Machine-learning estimates, not calculations

We ran estimated DFT-HSE06 on Ag on C's site next to Ge on Si's site in 4H-SiC [P63mc] (remark: shallow levels aren't counted) and found that its transition level above valence band (+2/+1) is 0.39 eV.